# Values estimated by a neural network for possibly hypothetical materials (not first-principles results)

Formula; Symmetry; Method; Electronic permittivity
Rb3AsS3; #5; ML-r2SCAN and r2SCAN+rVV10; 3.46